Surrogate-model predictions

Crystal & Functional & Remark & Work of interfacial separation [J/m2] \\
\hline
Fm$\bar{3}$m Al(110)/R$\bar{3}$m B(11$\bar{2}$0) & ML-r2SCAN+rVV10 & this method failed a lab check: work of separation & 2.76 \\
R$\bar{3}$m RbTmO$_2$(10$\bar{1}$4)/Pnma GeSe(100) & ML-r2SCAN+rVV10 & - & 0.63 \\
Bi12SiO20 (100) deposited on BaSnF6 (10-10) & ML-r2SCAN+rVV10 & - & 0.54 \\
I4/mcm Mo$_5$Si$_3$(101)/Pm$\bar{3}$m NbIr$_3$(111) & ML-r2SCAN+rVV10 & - & 4.91 \\
P63/mmc AlTi4N3(0001) on Cmcm YGe(001) & ML-r2SCAN+rVV10 & - & 2.76 \\
I4/mmm TiGa$_3$(101)/Fd$\bar{3}$m Bi$_2$Ru$_2$O$_7$(111) & ML-r2SCAN+rVV10 & - & 3.04 \\
P$\bar{3}$m1 Sm$_2$O$_2$Se(01$\bar{1}$1)/R$\bar{3}$m NaYS$_2$(10$\bar{1}$4) & ML-r2SCAN+rVV10 & - & 0.97 \\
I4/mcm Ir$_3$Si(110)/I4/mmm Dy$_2$O$_2$Te(102) & ML-r2SCAN+rVV10 & this method failed a lab check: work of separation & 2 \\
Cmc2$_1$ WP$_2$(010)/Pmc2$_1$ AlGaN$_2$(010) [wurtzite (10-10)] & ML-r2SCAN+rVV10 & this method failed a lab check: work of separation & 2.26 \\
Pn-3m Ag2O(110) on Fm-3m K2PtCl6(110) & ML-r2SCAN+rVV10 & - & 0.61 \\
P$\bar{6}$m2 WN(0001)/P2$_1$/m MoTe$_2$(001) & ML-r2SCAN+rVV10 & - & 1.61 \\
P6$_3$/mmc Ti$_2$AlC(0001)/P$\bar{3}$m1 ZrS$_2$(0001) & ML-r2SCAN+rVV10 & this method failed a lab check: work of separation & 2.76 \\